# Estimates from a network trained on simulations for possibly hypothetical materials (not calculations)

1T-TaSe2 contact to ML ZrNCl | ML-r2SCAN+rVV10 with HSE06 band edges (remark: this method failed a lab check) | electron barrier height 0.4 eV
NaxAg1−xTaO3 (x = 0.5)/SrxPb1−xHfO3 (x = 0.5) heterojunction, strained to LaGaO3 (001) | an ML model of a dielectric-dependent hybrid+SOC (remark: this method failed a lab check) | VBO (Na0.5Ag0.5TaO3 relative to Sr0.5Pb0.5HfO3) -0.5 eV